Machine-learning estimates for real and hypothetical materials.

Q: What does ML-r²SCAN give for strontium copper oxide (SrCuO2) (P4/mmm, No. 123)?
A: The elastic modulus c13 is 46 GPa.